Estimated by a model fitted to DFT

| Crystal | Method | Remark | Work of separation [J/m²] |
|---|---|---|---|
| WSe₂(0001) grown on orthorhombic BaTiO₃(100) | surrogate r2SCAN+rVV10 | - | 0.5 |
| ThGe(100) grown on CuSe₂(010) | surrogate r2SCAN+rVV10 | - | 1.77 |
| RuAl(111) grown on cubic CdSe(111)A | surrogate r2SCAN+rVV10 | this method failed a lab check: work of separation | 1.98 |
| ZrSi₂(021) grown on Zr₅Al₃C(101̄0) | surrogate r2SCAN+rVV10 | - | 3.02 |
| Pm-3m YPt3(100) on Cmcm NbB(111) | surrogate r2SCAN+rVV10 | - | 4.76 |
| P21/m ZrS3(001) on I-42m NiSi3P4(102) | surrogate r2SCAN+rVV10 | - | 0.27 |
| Cmcm ScSi(010) on Cmcm ZrSi2(021) | surrogate r2SCAN+rVV10 | - | 2.14 |
| ZrMo₂(111) grown on TiS₂(0001) | surrogate r2SCAN+rVV10 | this method failed a lab check: work of separation | 2.84 |
| I4/mmm Gd2BiO2(101) on Fd-3m LiGa(111) | surrogate r2SCAN+rVV10 | - | 1.14 |
| Mg(0001)/ZnTiO₃(101̄4) | surrogate r2SCAN+rVV10 | this method failed a lab check: a work of adhesion's change between two substrates | 1.2 |
| Pm-3m LaCd(111) on C2/m In2Si2O7(110) | surrogate r2SCAN+rVV10 | this method failed a lab check: work of separation | 2.27 |
| I4/mmm TiH2(112) on Fm-3m CaO(100) | surrogate r2SCAN+rVV10 | this method failed a lab check: work of separation | 0.91 |